cobalt aluminide (110) bonded to TiAl-terminated Ti3AlC (001) / ML-r²SCAN+rVV10 (remark: this method failed a lab check) / work of adhesion (capped at twice the metal surface energy) 3.24 J/m²
BaCdOSe in P3m1, No. 156 / ML-HSE06 / predicted minimum direct band gap with spin-orbit coupling 2.44 eV